Machine-learning estimates, not calculations

## body-centered cubic W(100) grown on rhombohedral RbLuSe2(11-20)
surrogate r²SCAN+rVV10 results
remark: this method failed a lab check: work of separation
ideal work of separation: 1.37 J/m^2